Formula & Symmetry & Method & Remark & Result \\
\hline
HfTc2Ni2 & Cmcm & ML-DFT-r2SCAN & - & plasma frequency 3.65 eV \\
double-layer Pd$_{2}$SbS$_{2}$ & - & ML-r2SCAN+rVV10 & this method failed a lab check & work of separation 0.557 J/m² \\
amorphous Si-La-Y-O-N (cation ratio Si:La:Y = 65:25:10, N/(N+O) = 0.55) & - & ML-r2SCAN with HSE06's shift & a learned potential made the glass; this method failed a lab check & predicted Tauc gap 4.27 eV \\
1L-BiOCl/zirconium silicon telluride & - & ML-r2SCAN+rVV10 & - & unrelaxed work of separation 0.20 J/m² \\